{"formula": "Hf3Np3Sn10O2", "sg": "P21/m", "xc": "ML-DFT-r2SCAN", "formation energy [eV/atom]": -0.83}
{"formula": "W2Ni5Pt5", "sg": "C2/m", "case": "(110) surface", "xc": "ML-DFT-r2SCAN", "vacuum work function [eV]": 4.98}
{"formula": "Pb3O4 (red lead)", "sg": "Cmmm", "xc": "ML-PBEsol+U", "static k value": 22.7}
{"formula": "junction between InAs and Al0.6875Ga0.3125As0.8125Sb0.1875, coherently strained to (001)-oriented In0.75Al0.25As", "xc": "ML-HSE06 + SOC", "remark": "this method failed a lab check", "ΔE_c (Al0.6875Ga0.3125As0.8125Sb0.1875 relative to InAs) [eV]": 0.96}